Estimates for ideal, clean interfaces

Compound  Method  Remark  Work of separation (WoS) [J/m^2]
orthorhombic lanthanum scandate (100)/half-Heusler yttrium platinum antimonide (110)  surrogate r2SCAN+rVV10  -  1.12
cubic Mo3Ge (100)/cubic Ni3Ge (110)  surrogate r2SCAN+rVV10  -  5.12
hexagonal vanadium diboride (10-12)/rhombohedral LiPb (11-20)  surrogate r2SCAN+rVV10  -  2.33
tetragonal Nb3B2 (100)/cubic silicon (110)  surrogate r2SCAN+rVV10  this method failed a lab check: work of separation  3.87
orthorhombic LaRh (010)/trigonal nickel ditelluride (0001)  surrogate r2SCAN+rVV10  -  1.43
monoclinic Ba2ZnO3 (010)/hexagonal indium nitride (11-20)  surrogate r2SCAN+rVV10  -  1.32
tetragonal MnPd (001)/cubic scandium monoselenide (100)  surrogate r2SCAN+rVV10  -  2.41
Cmcm Zr3AlN(001) on C2/m TiO(20-1)  surrogate r2SCAN+rVV10  -  2.09